Surrogate-model predictions

estimated HSE06 gives the nearest-neighbour pair of Mn at an interstitial site and P occupying one C site in diamond (remark: shallow levels aren't counted) a transition level below conduction band (+1/0) of 2.14 eV.

ML-HSE06 gives the Pd_Si-Na_i complex in silicon a binding energy with the Fermi level at the conduction band's bottom of 0.78 eV.

ML-HSE06 predicts that an interstitial Cl atom with the O-on-N substitution as its nearest neighbour in wurtzite AlN (remark: shallow levels aren't counted) has a +2/+1 level relative to the VBM of 2.11 eV.

estimated HSE06 predicts that one Co atom in an interstitial position with Mg at a site normally held by In as its nearest neighbour in bixbyite In2O3 [Ia-3] (remark: shallow levels aren't counted) has a transition level above valence band (+1/0) of 2.52 eV.

ML-estimated HSE gives a vanadium interstitial defect next to a substitutional magnesium impurity at the aluminum site in alpha-Al2O3 a pairing energy for Fermi energy at mid-gap (isolated defects minus complex) of 1.14 eV.

ML-predicted HSE06 gives a complex of Ga in place of one Mo atom and P on the Mo site in 2H-MoS2 [P63/mmc] a stabilization energy of the pair in Ga_Mo(0) + P_Mo(0) → Ga_Mo–P_Mo(0) of 0.51 eV.

ML-predicted HSE06 gives the I_O-Zr_Si complex in α-quartz SiO2 a reaction energy gain for I_O(0) + Zr_Si(0) → I_O–Zr_Si(0) of 0.96 eV.

estimated HSE06 predicts that substitutional Ge on the Si site paired with S on the C sublattice at nearest-neighbour distance in 3C-SiC has a binding energy for E_F pinned at mid-gap of -0.09 eV.

estimated HSE06 gives P at a site normally held by Al directly beside the F_O substitutional defect in rhombohedral LaAlO3 [R-3c] a binding energy associated with F_O(+1) + P_Al(+2) → F_O–P_Al(+3) of -0.28 eV.

ML-estimated HSE06 predicts that Fe occupying one Ga site with a single Ni atom replacing Ga as its nearest neighbour in wurtzite GaN has a defect-pair binding energy for Fe_Ga(0) + Ni_Ga(0) → Fe_Ga–Ni_Ga(0) of 0.25 eV.

surrogate r2SCAN predicts that interstitial Sb atoms in the +1 charge state in CdTe [F-43m] (zinc-blende) has a hopping barrier for long-range diffusion of 0.57 eV.

ML-HSE06 predicts that the 1NN complex of Ca occupying one Zr site with Ge substituting for Hf in HfZrO4 [Pc] (an ordered alloy) (remark: shallow levels aren't counted) has a -2/-4 level relative to the VBM of 4.55 eV.

ML-estimated HSE06 predicts that the O_P-Sb_Ga complex in zinc-blende GaP has an equilibrium binding energy at mid-gap of 1.53 eV.

surrogate HSE06 gives Lu on the Hf site paired with a N atom occupying an O site in monoclinic HfO2 (remark: shallow levels aren't counted) a ε(+1/-2) referenced to the valence band edge of 2.08 eV.

ML-predicted HSE06 gives palladium in place of one germanium atom paired with antimony in place of one germanium atom in α-Ge a binding energy (positive if they attract) (between neutral defects) of 0.85 eV.

ML-estimated HSE06 gives a complex of a Ti atom occupying a Zn site and a missing Zn atom in zinc-blende ZnS a binding energy at E_F = the conduction band's bottom of 0.14 eV.

ML-HSE06 gives a complex of Ag at an In site and Zn in place of one Ga atom in CuAu-I ordered InGaAs2 [P-4m2] (an ordered alloy) a fixed-charge binding energy for Ag_In(0) + Zn_Ga(-1) → Ag_In–Zn_Ga(-1) of 0.02 eV.

surrogate r2SCAN gives Ni(i) [0] in InP [F-43m] (zinc-blende) an activation energy for migration of 0.76 eV.

surrogate r2SCAN gives vacancy-assisted Se on O sites (with V_O), q = +2 in ZnO (wurtzite) a long-range migration barrier of 1.77 eV.

ML-predicted HSE06 predicts that F on O's site next to Mg on Ti's site in rutile TiO2 has a binding energy associated with F_O(0) + Mg_Ti(-2) → F_O–Mg_Ti(-2) of 0.15 eV.

estimated HSE06 gives the Mg_Zr-P_O complex in monoclinic ZrO2 [P21/c] a binding energy (positive if they attract) (Mg_Zr(-2) + P_O(+3) → Mg_Zr–P_O(+1)) of 2.68 eV.

surrogate HSE06 predicts that a S_N substitution next to a zirconium atom occupying a boron site in h-BN (remark: shallow levels aren't counted) has an energy of the +1/0 transition below the conduction band bottom of 2.63 eV.

ML-estimated r2SCAN predicts that Cr_int with charge +3 in CaF2 (fluorite-type) has an activation energy for migration of 2.29 eV.

surrogate HSE06 predicts that an O_N substitution next to a carbon interstitial in beta-Si3N4 [P63/m] has an energy released by the reaction O_N(+1) + C_i(0) → O_N–C_i(+1) of 0.94 eV.

ML-predicted r2SCAN predicts that As(F) diffusing via V(F) in the -1 charge state in YF3 [Pnma] (orthorhombic) has a migration enthalpy of 1.66 eV.

estimated HSE06 gives the Y_Mg-V_Mg pair, q = -1 in MgO [Fm-3m] (rock-salt) a diffusion barrier of 2.77 eV.

ML-HSE06 predicts that a complex of La on the Hf site and Nb on the Si site in zircon-type HfSiO4 (remark: shallow levels aren't counted) has a +2/+1 level below the conduction band minimum of 7.24 eV.

ML-HSE06 gives the V_Al-V_Al pair in zinc-blende AlAs a neutral binding energy of 0.94 eV.

ML-predicted HSE06 gives a C_O substitution next to In on the Si site in ZrSiO4 [I41/amd] a neutral complex dissociation energy of 3.31 eV.

ML-predicted HSE06 predicts that Li on In's site next to Mg on Zn's site in InGaZnO4 [P2/m] (an ordered alloy) (remark: shallow levels aren't counted) has a transition level for -1/-2 relative to the VBM of 1.08 eV.

surrogate HSE06 gives Sb on Si's site next to Sr on Si's site in orthorhombic Si2N2O a complex binding energy, Sb_Si(+1) + Sr_Si(-2) → Sb_Si–Sr_Si(-1) of 1.58 eV.

ML-estimated HSE06 gives the Br_As-V_Ga pair in zinc-blende GaAs (remark: shallow levels aren't counted) an energy of the +1/0 transition below the conduction band bottom of 1.26 eV.